Surrogate-model predictions

At the ML-estimated DFT-HSE06 level, a selenium-on-silicon substitution paired with a vanadium-on-silicon substitution in 4H-SiC (remark: shallow levels aren't counted) shows a transition level ε(1+/0) measured from the VBM of 2.22 eV.
At the ML-HSE06 level, the Br_O-La_Al pair in α-Al2O3 shows a neutral complex dissociation energy of 0.79 eV.
At the surrogate HSE06 level, Li substituting for Hf immediately neighbouring substitutional Ti on the Hf site in monoclinic HfO2 [P21/c] shows a complex binding energy, Li_Hf(0) + Ti_Hf(0) → Li_Hf–Ti_Hf(0) of 0.33 eV.